Surrogate-model predictions

{"formula": "GaN", "case": "Br_N–C_N pair", "xc": "ML-hybrid DFT (HSE06)", "binding energy of the complex for Br_N²⁺ + C_N⁰ ⇌ (Br_N-C_N)²⁺ (> 0 is attractive) [eV]": 0.3}
{"formula": "beta-Ga2O3", "case": "S_O–Y_Ga pair", "xc": "ML-hybrid DFT (HSE06)", "binding energy of the complex for neutral defects (> 0 is attractive) [eV]": -0.36}